Estimated by a model fitted to DFT

When interstitial C next to interstitial H in MgO [Fm-3m] is calculated with surrogate hybrid DFT (HSE06) (remark: shallow levels aren't counted), the (+3/+2) defect level above the top of the valence band is 1.99 eV.
When a complex of Cu at an interstitial site and Co at an interstitial site in o-hafnium dioxide [Pca2_1, orthorhombic] is calculated with ML-estimated hybrid DFT (HSE06) (remark: shallow levels aren't counted), the (+5/+4) defect level above the top of the valence band is 1.2 eV.